Machine-learning estimates, not calculations

When H migration by the interstitial mechanism in GeO2 (space group P42/mnm) (rutile, charge -1) is calculated with surrogate hybrid DFT (HSE06), the migration barrier is 0.7 eV.
We ran ML-hybrid DFT (HSE06) on the oxygen interstitial next to a substitutional tungsten impurity in diamond-cubic germanium and found that its binding energy (positive if they attract) (between neutral defects) is 0.36 eV.
We ran ML-predicted hybrid DFT (HSE06) on the hydrogen interstitial next to aluminum at the silicon position in quartz (silicon dioxide) (space group P3_221) (remark: shallow levels aren't counted) and found that its transition level below conduction band (0/-2) is 1.37 eV.
We ran ML-estimated hybrid DFT (HSE06) on niobium at the molybdenum position next to fluorine at the sulfur position in 2H-molybdenum(IV) sulfide (remark: shallow levels aren't counted) and found that its transition level above valence band (0/-1) is 1.08 eV.
We ran estimated hybrid DFT (HSE06) on tin at the silicon position next to nickel at the hafnium position in hafnium orthosilicate (space group I4_1/amd) (remark: shallow levels aren't counted) and found that its transition level above valence band (-1/-2) is 2.09 eV.
We ran ML-predicted hybrid DFT (HSE06) on O on As's site next to interstitial Li in zinc-blende GaAs (space group F-43m) and found that its binding energy (positive if they attract) (O_As(-1) + Li_i(+1) → O_As–Li_i(0)) is 0.89 eV.
We ran ML-predicted hybrid DFT (HSE06) on Ga on In's site next to La on In's site in bixbyite In2O3 (space group Ia-3) and found that its binding energy (positive if they attract) (between neutral defects) is 0.16 eV.
We ran surrogate DFT (r2SCAN) on diffusion of the Ti_Zn-V_Zn complex in zinc-blende ZnSe (q = 0) and found that its migration barrier is 1.56 eV.
When platinum at the carbon position next to magnesium at the silicon position in 4H-carborundum (space group P6_3mc) is calculated with ML-hybrid DFT (HSE06) (remark: shallow levels aren't counted), the transition level above valence band (0/-1) is 1.88 eV.
We ran surrogate hybrid DFT (HSE06) on tungsten at the zinc position next to chlorine at the tellurium position in sphalerite zinc telluride and found that its binding energy (positive if they attract) (Cl_Te(+1) + W_Zn(+2) → Cl_Te–W_Zn(+3)) is -0.39 eV.
When the manganese interstitial next to a substitutional vanadium impurity in diamond (carbon) is calculated with ML-estimated hybrid DFT (HSE06), the binding energy (positive if they attract) (Fermi level at the conduction band's bottom) is 2.06 eV.
When a phosphorus monovacancy next to zirconium at the indium position in zinc-blende indium(III) phosphide (space group F-43m) is calculated with ML-hybrid DFT (HSE06), the binding energy (positive if they attract) (Zr_In(+1) + v_P(-1) → Zr_In–v_P(0)) is 0.47 eV.
When lithium at the titanium position next to bromine at the oxygen position in anatase titania (space group I4_1/amd) is calculated with ML-estimated hybrid DFT (HSE06) (remark: shallow levels aren't counted), the transition level above valence band (0/-2) is 1.68 eV.
We ran ML-predicted DFT (r2SCAN) on Mn migration by the interstitial mechanism in AlN (space group P63mc) (wurtzite, charge +3) and found that its migration barrier is 2.22 eV.
When Al on Sn's site next to Ca on Sn's site in rutile SnO2 (space group P42/mnm) is calculated with ML-hybrid DFT (HSE06) (remark: shallow levels aren't counted), the transition level above valence band (0/-1) is 1.03 eV.
When Ta migration by the interstitial mechanism in CaF2 (space group Fm-3m) (fluorite-type, charge +1) is calculated with surrogate DFT (r2SCAN), the migration barrier is 1.64 eV.
When iodine at the oxygen position next to calcium at the hafnium position in m-hafnium dioxide is calculated with ML-predicted hybrid DFT (HSE06), the binding energy (positive if they attract) (Ca_Hf(0) + I_O(+1) → Ca_Hf–I_O(+1)) is 2.3 eV.
When diffusion of interstitial ruthenium in zinc-blende cadmium(II) telluride (q = +1) is calculated with ML-hybrid DFT (HSE06), the migration barrier is 0.71 eV.
We ran ML-estimated hybrid DFT (HSE06) on zinc at the tungsten position next to niobium at the tungsten position in 2H-tungsten(IV) selenide and found that its binding energy (positive if they attract) (Nb_W(-1) + Zn_W(-2) → Nb_W–Zn_W(-3)) is -0.88 eV.
When diffusion of interstitial chromium in garnet Y3Al5O12 (q = +2) is calculated with estimated DFT (r2SCAN), the migration barrier is 0.9 eV.
We ran surrogate hybrid DFT (HSE06) on Li on In's site next to Ti on In's site in InGaZnO4 (space group P2/m) (an ordered alloy) and found that its binding energy (positive if they attract) (Li_In(-1) + Ti_In(+1) → Li_In–Ti_In(0)) is 0.58 eV.
When In on Ga's site next to a vacancy of N in wurtzite GaN (space group P63mc) is calculated with surrogate hybrid DFT (HSE06) (remark: shallow levels aren't counted), the transition level above valence band (+2/+1) is 0.21 eV.
When zinc at the silicon position next to antisite oxygen on the nitrogen sublattice in sinoite (disilicon dinitride oxide) is calculated with ML-estimated hybrid DFT (HSE06) (remark: shallow levels aren't counted), the transition level below conduction band (+1/0) is 6.41 eV.
We ran surrogate hybrid DFT (HSE06) on W on Zr's site next to a vacancy of Zr in HfZrO4 (space group Pc) (an ordered alloy) and found that its binding energy (positive if they attract) (W_Zr(+2) + v_Zr(0) → W_Zr–v_Zr(+2)) is 0.22 eV.